Machine-learning estimates (not calculations):

crystal	symmetry	system	functional	remark	result
RbNbO2	P63/mmc	temperature: 300	ML-r2SCAN	-	mean κ<sub>lat</sub> at 300 K with no phonon–isotope scattering (r2SCAN phonon BTE) 26 W/mK
ZnSiAsP(010) slab	Cc	from the bulk band edges	ML-r2SCAN	-	E<sub>vac</sub> − E<sub>VBM</sub> 5.4 eV
barium bismuth niobium oxide BaBi<sub>2</sub>Nb<sub>2</sub>O<sub>9</sub>	Cmc2<sub>1</sub>	-	ML-HSEsol	without LO-TO splitting	top zone-centre optical mode 925 cm^-1
MnGeO<sub>3</sub>	R-3	oxygen vacancy migration, ion charge: -2, path: the easiest	ML-HSE06 on a learned potential's paths	-	migration barrier 0.8 eV
amorphous Hf93Zr7 oxynitride with 33% N	-	-	ML-r2SCAN	a learned potential made the glass	low-frequency dielectric constant 24
PaZn<sub>6</sub>Sb<sub>4</sub>P<sub>10</sub>	P-6m2	-	ML-r2SCAN	-	plasma frequency ω<sub>p</sub> 1.5 eV
hafnium carbide Hf<sub>5</sub>C<sub>2</sub>	I4<sub>1</sub>/a	-	ML-r2SCAN	-	bulk resistivity at room temperature 88 uOhm cm
hafnium tantalum nitride Hf<sub>3</sub>Ta<sub>2</sub>N<sub>4</sub>	P6<sub>3</sub>/mmc	(10-13) face	ML-PBEsol	-	surface energy 2.5 J m-2
RbLaS2	R-3m, rhombohedral	(10-11) surface, from the bulk band edges	ML-r2SCAN	-	E<sub>vac</sub> − E<sub>VBM</sub> 4.7 eV
a-Al–Hf–O–N (34.2 at.% Al, 7 at.% Hf, 45.9 at.% O and 12.9 at.% N)	-	-	ML-r2SCAN+rVV10	a learned potential made the glass	density 4.6 g/cm3
yttrium aluminum telluride Y<sub>4</sub>AlTe<sub>3</sub>	Cmmm	(010) face	ML-r2SCAN	-	vacuum work function 3.3 eV
Rb<sub>2</sub>SrLu<sub>2</sub>MgTe<sub>2</sub>O<sub>12</sub>	P2<sub>1</sub>/c	yttrium at the strontium position, defect formation energy minimized over growth conditions	ML-r2SCAN with HSE06 band edges	further charges may be stable	formation energy with the Fermi level at midgap 0.8 eV